Estimates from a network trained on simulations for materials that may not exist

Within ML-r2SCAN+U and HSE06, La2O7PV [Cm, no. 8] is found to have an ionic permittivity of 8.4. Cu6InSb [P4/mmm, no. 123] was studied in ML-r²SCAN, where its formation energy with spin-orbit coupling equals 0.05 eV/atom. Within ML-r2SCAN+rVV10, orthorhombic AuSn4(001) on a cubic LaB6(111) substrate is found to have a contact potential of 0.37 eV. Within ML-HSE, ordered K0.2Cs0.8I [Immm, no. 71] is found to have an estimated least direct gap of 4.93 eV. BCaMg2N3 [P4/mmm, no. 123] was studied in ML-r2SCAN+SOC, where its r2SCAN gap with the coupling equals 1.05 eV. Within ML-r2SCAN+SOC, Cs2Sn(NLi2)6 [P-3] is found to have a valence spin splitting of 0.00 meV. Within ML-r²SCAN, CaHf15Si16 [Cm] is found to have a states at the Fermi level of 0.266 per eV per atom. Within ML-r²SCAN, AsCaCs [Pnma, no. 62] is found to have a Debye temperature of the mean phonon frequency of 214 K. Within ML-r2SCAN+rVV10, Br2CLu2 [P-3m1, no. 164] is found to have an electron density of states mass of 1.56 m_e. TiNi7BeGa3 [P2/m] was studied in ML-r²SCAN, where its reflectance (650 nm) equals 55.3 %. CsAl(CO3)(OH)2 [Imma] was studied in ML-r2SCAN+SOC, where its conduction spin splitting coefficient α equals 0.0000 eV Å. Within ML-r²SCAN, MgCrCu5Rh3 [P4/mmm] is found to have a hydrostatic bulk modulus of 164 GPa. Within ML-r2SCAN+rVV10 shifted to the HSE06 gap, Ba2BiS5Tl [Cmc2_1, no. 36] is found to have a refractive index at 589 nm of 3.05. Within ML-r²SCAN, RaCO3 [Pbcm] is found to have a Poisson ratio of 0.321. Within ML-r²SCAN, Ir3Ti2Zn [Cmmm, no. 65] is found to have an interband ε2 (2 eV) of 23.8. Within ML-r²SCAN, HgO3W [P4/mbm, no. 127] is found to have a net moment of 0.000 μB/atom.